Estimates from a network trained on simulations for real and hypothetical materials (not first-principles results)

ML-DFT-HSE06 run on MgZnSn2As4 (space group I-4), As vacancy (remark: further charges may be stable) finished: (+1/0) CTL above the VBM = 0.4 eV
ML-r²SCAN+rVV10 with HSE06 band edges run on Ba3Sr3Sb2N2 (space group P63/mmc), S on Sb's site (remark: further charges may be stable) finished: (+1/0) CTL above the VBM = 1.3 eV